{"compound": "titanium-germanium-silicon-arsenic metallic glass (68 at.% Ti, 7 at.% Ge, 18 at.% Si and 7 at.% As)", "method": "ML-r2SCAN+rVV10", "remark": "a learned potential made the glass", "density ρ [g/cm^3]": 4.7}
{"compound": "Sr2Ca4Ga9Pt3", "space_group": "Cm", "method": "ML-DFT (r2SCAN)", "predicted VBM–CBM gap [eV]": 0.0}
{"compound": "Cr2Ti3Sn(PO4)6", "space_group": "P1", "method": "ML-r2SCAN+U", "enthalpy of formation [eV atom⁻¹]": -2.6}
{"compound": "ordered In0.5Ga0.25Al0.25P", "space_group": "P2221", "method": "ML-r2SCAN+rVV10", "predicted VBM–CBM gap [eV]": 1.7}
{"compound": "La5Se7(12-1) surface", "space_group": "P-1", "method": "ML-RPBE", "OH adsorption energy using the revised PBE functional of Hammer, Hansen and Nørskov [eV]": -1.3}
{"compound": "Sc4Ru3Ge", "space_group": "R-3m", "method": "ML-DFT (r2SCAN)", "ω_p [eV]": 4.0}
{"compound": "Lu3AuO6", "space_group": "P-1", "system": "at 300 K", "method": "ML-DFT (r2SCAN)", "isotope-pure lattice thermal conductivity (LTC) [W/m-K]": 7}
{"compound": "Y5SnAs4", "space_group": "C2/m", "method": "ML-DFT (r2SCAN)", "shear elastic modulus [GPa]": 44}
{"compound": "Zn2CoTiO5", "space_group": "C2/m", "method": "ML-HSE06, on the structure from r2SCAN+U", "high-frequency dielectric constant": 4.4}
{"compound": "KNbO3 (potassium niobate)", "space_group": "R3c", "method": "ML-DFT (r2SCAN)", "ε(0)": 38}
{"compound": "Tl2SbCl5", "space_group": "C2", "method": "ML-r2SCAN+rVV10", "CBM effective mass [m_0]": 0.7}
{"compound": "junction between In0.125Al0.5Ga0.375As and Zn0.8125Cd0.1875S0.1875Se0.8125, (001) orientation, at the in-plane lattice constant of GaAs", "method": "ML-HSE06+SOC", "remark": "this method failed a lab check", "valence-band edge of In0.125Al0.5Ga0.375As above that of Zn0.8125Cd0.1875S0.1875Se0.8125 [eV]": 0.8}